Machine-learning estimates, not calculations

dizirconium silicide (101) [I4/mcm]/MgAl2Se4(0001) [R-3m] interface; estimated r²SCAN+rVV10 (remark: this method failed a lab check: work of separation); work of separation W_sep 0.73 J m-2
zirconium ditelluride (0001) [P-3m1]/nickel monoboride (010) [Cmcm] interface; estimated r²SCAN+rVV10; work of separation W_sep 0.75 J m-2